| formula | space group | method | B [GPa] |
|---|---|---|---|
| Ba<sub>3</sub>Sn<sub>12</sub>SrTa<sub>8</sub> | Cmcm, No. 63 | ML-DFT (r2SCAN) | 74 |
| As<sub>4</sub>Mo<sub>2</sub>Ta | Immm, No. 71 | ML-DFT (r2SCAN) | 154 |
| GeMn<sub>6</sub>Si | Amm2, No. 38 | ML-DFT (r2SCAN) | 95 |
| NiS<sub>2</sub>Te | R-3m, No. 166 | ML-DFT (r2SCAN) | 58 |
| La3SbBr3 | I4132 | ML-r²SCAN+rVV10 | 36 |
| Ca<sub>2</sub>Ge<sub>2</sub>In<sub>4</sub>Y | C2/m, No. 12 | ML-DFT (r2SCAN) | 48 |
| discandium trisulfide (Sc<sub>2</sub>S<sub>3</sub>) | Pnma, No. 62 | ML-DFT (r2SCAN) | 85 |
| La<sub>3</sub>Ni<sub>6</sub>P<sub>6</sub>Pd<sub>2</sub>SrTi<sub>2</sub> | P-1, No. 2 | ML-DFT (r2SCAN) | 119 |
| CuNiO<sub>12</sub>Ta<sub>4</sub> | C2, No. 5 | ML-r²SCAN+U | 187 |
| Ca<sub>5</sub>CuTa<sub>2</sub> | I4/mcm, No. 140 | ML-DFT (r2SCAN) | 34 |
| In<sub>3</sub>MgPd<sub>4</sub> | I4/mmm, No. 139 | ML-DFT (r2SCAN) | 128 |
| Am<sub>2</sub>CuKSe<sub>4</sub> | Cmcm, No. 63 | ML-DFT (r2SCAN) | 43 |
| Ag<sub>3</sub>F<sub>23</sub>Re<sub>4</sub>Sn<sub>2</sub> | Ibam, No. 72 | ML-DFT (r2SCAN) | 29 |
| BiK<sub>6</sub>La | P4/mmm, No. 123 | ML-DFT (r2SCAN) | 9 |
| Cl<sub>2</sub>H<sub>8</sub>Mo<sub>8</sub>N<sub>2</sub> | C2/m, No. 12 | ML-r²SCAN+rVV10 | 76 |
| Ag<sub>5</sub>F<sub>8</sub>Zn | R3m, No. 160 | ML-DFT (r2SCAN) | 64 |
| Y3Al3Mo2Se6O6 | P-1 | ML-r²SCAN+U | 89 |
| AlGe<sub>7</sub>La<sub>2</sub> | P-4m2, No. 115 | ML-DFT (r2SCAN) | 71 |
| AgCuS2 | P4/mmm | ML-DFT (r2SCAN) | 91 |
| Ag<sub>2</sub>CdGeSe<sub>4</sub> | I-4, No. 82 | ML-r²SCAN+rVV10 | 53 |
| F<sub>4</sub>Na | P4<sub>2</sub>/mnm, No. 136 | ML-r²SCAN+U+rVV10 | 21 |
| C8H8BrCuO2 | P21 | ML-r²SCAN+rVV10 | 12 |
| MoV<sub>3</sub> | Cmcm, No. 63 | ML-DFT (r2SCAN) | 197 |
| Y2CaRuO6 | P21/c | ML-r²SCAN+U | 148 |
| Pd<sub>2</sub>PtSb<sub>4</sub> | C2/m, No. 12 | ML-DFT (r2SCAN) | 101 |
| O<sub>8</sub>Ti<sub>3</sub>Zn<sub>2</sub> | P4<sub>3</sub>32, No. 212 | ML-r²SCAN+U | 143 |
| C<sub>2</sub>Dy<sub>3</sub>Ge<sub>2</sub>Nb | P3m1, No. 156 | ML-DFT (r2SCAN) | 111 |
| UHf2Ga10 | Cmcm | ML-DFT (r2SCAN) | 96 |
| C<sub>2</sub>NbSi<sub>2</sub>Ta<sub>3</sub> | P3m1, No. 156 | ML-DFT (r2SCAN) | 232 |
| Tb3Cu3Bi4 | Cc | ML-DFT (r2SCAN) | 74 |
| Au2RhSi | Immm | ML-DFT (r2SCAN) | 162 |
| Ta3GeC | Cmcm | ML-DFT (r2SCAN) | 241 |